At the ML-HSE06 level, chlorine replacing oxygen in AlGa₇O₁₂ (space group P-1, #2) (remark: further charges may be stable) shows a (+/0) donor level above the valence band of 4.39 eV.

At the ML-HSE06 level, interstitial O in Ca2CdO4 (space group R32) (remark: further charges may be stable) shows a (+/0) donor level above the valence band of 0.53 eV.

At the ML-r2SCAN with HSE06 band edges level, a magnesium interstitial in Zr₂MgO₅ (space group P-1, #2) (remark: further charges may be stable) shows a (+/0) donor level above the valence band of 4.97 eV.

At the ML-HSE06 level, a vacant bismuth site in Bi₂Sr₂Ba₂S (space group I4/mmm, #139) (remark: further charges may be stable) shows a (+/0) donor level above the valence band of 1.14 eV.

At the ML-r2SCAN with HSE06 band edges level, a vacant oxygen site in Be₃Ca₈Ba₄O₁₅ (space group R3, #146) (remark: further charges may be stable) shows a (+/0) donor level above the valence band of 3.96 eV.

According to ML-r2SCAN with HSE06 band edges, bromine replacing oxygen in W₂Ag₂O₇ (space group P-1, #2) (remark: further charges may be stable) has a (+/0) donor level above the valence band of 2.12 eV.

According to ML-r2SCAN with HSE06 band edges, interstitial hydrogen in CdO (space group Fm-3m, #225) (remark: further charges may be stable) has a (+/0) donor level above the valence band of 0.93 eV.

According to ML-r2SCAN with HSE06 band edges, zirconium replacing lanthanum in LaV₂O₉I (space group Pbcm, #57) (remark: further charges may be stable) has a (+/0) donor level above the valence band of 2.90 eV.

At the ML-HSE06 level, O vacancy in Y(BrO3)3 (space group P21/c) (remark: further charges may be stable) shows a (+/0) donor level above the valence band of 1.92 eV.

According to ML-DD-RSH-CAM, Sn on In's site in In3AlO6 (space group R-3) (remark: further charges may be stable) has a (+/0) donor level above the valence band of 4.51 eV.

At the ML-HSE06 level, an oxygen interstitial in RaCaC₂O₆ (space group Pca2₁, #29) (remark: further charges may be stable) shows a (+/0) donor level above the valence band of 0.55 eV.

According to ML-r2SCAN+rVV10 with HSE06 band edges, lead replacing bismuth in BiMgBa₂Sb (space group Cmc2₁, #36) (remark: further charges may be stable) has a (+/0) donor level above the valence band of 0.01 eV.

According to ML-HSE06, interstitial H in HgCd2Te3 (space group Cmc21) (remark: further charges may be stable) has a (+/0) donor level above the valence band of 1.05 eV.

At the ML-r2SCAN with HSE06 band edges level, nitrogen replacing oxygen in Cs₃YP₂O₈ (space group P2₁, #4) (remark: further charges may be stable) shows a (+/0) donor level above the valence band of 1.39 eV.

At the ML-HSE06 level, a vacant molybdenum site in MoW₂S₆ (space group P-6m2, #187) (remark: further charges may be stable) shows a (+/0) donor level above the valence band of 0.01 eV.

According to ML-HSE06, zirconium replacing samarium in SmKSe₂ (space group R-3m, #166) (remark: further charges may be stable; 4f levels left out) has a (+/0) donor level above the valence band of 2.15 eV.

At the ML-DD-RSH-CAM level, a vacant oxygen site in GdLiO₂ (space group P2₁/c, #14) (remark: further charges may be stable) shows a (+/0) donor level above the valence band of 4.85 eV.

At the ML-DD-RSH-CAM level, interstitial H in ZrW2O8 (space group C2/m) (remark: further charges may be stable) shows a (+/0) donor level above the valence band of 4.85 eV.

At the ML-r2SCAN with HSE06 band edges level, a strontium antisite on the iron site in FeSrSbO₅ (space group P-1, #2) (remark: further charges may be stable) shows a (+/0) donor level above the valence band of 1.14 eV.

According to ML-r2SCAN+rVV10 with HSE06 band edges, a potassium interstitial in β-BiKS₂ (remark: further charges may be stable) has a (+/0) donor level above the valence band of 2.12 eV.

According to ML-DD-RSH-CAM, aluminum replacing beryllium in BeMgSe₂ (space group I-42d, #122) (remark: further charges may be stable) has a (+/0) donor level above the valence band of 4.02 eV.

According to ML-HSE06, In on Zn's site in ZnAl10O16 (space group R3m) (remark: further charges may be stable) has a (+/0) donor level above the valence band of 5.79 eV.

At the ML-HSE06 level, bromine replacing selenium in ZrSe₃ (space group P2₁/m, #11) (remark: further charges may be stable) shows a (+/0) donor level above the valence band of 1.01 eV.

At the ML-r2SCAN with HSE06 band edges level, aluminum replacing lithium in Li₃PO₄ (space group Pmn2₁, #31) (remark: further charges may be stable) shows a (+/0) donor level above the valence band of 5.85 eV.

According to ML-r2SCAN with HSE06 band edges, sulfur replacing oxygen in V₂Ho₅O₁₂ (space group C2/m, #12) (remark: further charges may be stable; 4f levels left out) has a (+/0) donor level above the valence band of 0.95 eV.

At the ML-r2SCAN+rVV10 with HSE06 band edges level, erbium replacing barium in Bi₂Mg₂Ba (space group P-3m1, #164) (remark: further charges may be stable; 4f levels left out) shows a (+/0) donor level above the valence band of 1.12 eV.

At the ML-HSE06 level, a lanthanum interstitial in Pd₂La₂S₅ (space group P4₂/m, #84) (remark: further charges may be stable) shows a (+/0) donor level above the valence band of 1.62 eV.

At the ML-r2SCAN with HSE06 band edges level, Br on O's site in InVO4 (space group I41/amd) (remark: further charges may be stable) shows a (+/0) donor level above the valence band of 3.06 eV.

According to ML-r2SCAN with HSE06 band edges, a nitrogen interstitial in Sr₅Si₂N₆ (space group C2/m, #12) (remark: further charges may be stable) has a (+/0) donor level above the valence band of 0.76 eV.

At the ML-r2SCAN with HSE06 band edges level, oxygen replacing sulfur in Al₂BiS₄ (space group P4/nnc, #126) (remark: further charges may be stable) shows a (+/0) donor level above the valence band of 0.37 eV.

At the ML-DD-RSH-CAM level, P vacancy in K2Mg2SbP (space group P4mm) (remark: further charges may be stable) shows a (+/0) donor level above the valence band of 1.81 eV.

At the ML-r2SCAN with HSE06 band edges level, V on W's site in Ba3W2O9 (space group R-3c) (remark: further charges may be stable) shows a (+/0) donor level above the valence band of 1.15 eV.